Estimates from a network trained on simulations for possibly hypothetical materials (not calculations):

ML-DFT (r2SCAN) predicts that amorphous Ga0.67Sr0.33O1.34 (remark: a learned potential made the glass) has a formation energy per atom (ΔEf) of -2.52 eV atom⁻¹.
ML-r²SCAN+D3 predicts that amorphous Si0.05Sb0.29Se0.6S0.06 (remark: a learned potential made the glass) has a formation energy per atom (ΔEf) of -0.19 eV atom⁻¹.
ML-DFT (r2SCAN) predicts that amorphous As58Zr34Ti8 oxynitride with 23% N (remark: a learned potential made the glass) has a formation energy per atom (ΔEf) of -2.09 eV atom⁻¹.
ML-DFT (r2SCAN) gives amorphous Mg0.38Si0.31Ti0.31O1.62 (remark: a learned potential made the glass) a formation energy per atom (ΔEf) of -2.98 eV atom⁻¹.
ML-r²SCAN+D3 gives amorphous As0.21Se0.48S0.31 (remark: a learned potential made the glass) a formation energy per atom (ΔEf) of 0.04 eV atom⁻¹.
ML-DFT (r2SCAN) gives amorphous Ge0.57Al0.25Sr0.11Ta0.07O1.8 (remark: a learned potential made the glass) a formation energy per atom (ΔEf) of -2.53 eV atom⁻¹.
ML-r²SCAN+D3 predicts that amorphous Ge0.09As0.16S0.75 (remark: a learned potential made the glass) has a formation energy per atom (ΔEf) of -0.07 eV atom⁻¹.
ML-DFT (r2SCAN) gives amorphous Si67Ta31Al2 oxynitride with 19% N (remark: a learned potential made the glass) a formation energy per atom (ΔEf) of -2.49 eV atom⁻¹.
ML-r²SCAN+D3 predicts that amorphous Sb19Si7Se34Te40 (remark: a learned potential made the glass) has a formation energy per atom (ΔEf) of -0.09 eV atom⁻¹.
ML-r²SCAN+D3 gives amorphous Si0.22Sb0.17Te0.08S0.53 (remark: a learned potential made the glass) a formation energy per atom (ΔEf) of -0.44 eV atom⁻¹.
ML-r²SCAN+D3 gives amorphous Ge0.46Si0.27Se0.27 (remark: a learned potential made the glass) a formation energy per atom (ΔEf) of -0.11 eV atom⁻¹.
ML-DFT (r2SCAN) gives amorphous Si0.53Zr0.26Y0.21O1.9 (remark: a learned potential made the glass) a formation energy per atom (ΔEf) of -3.24 eV atom⁻¹.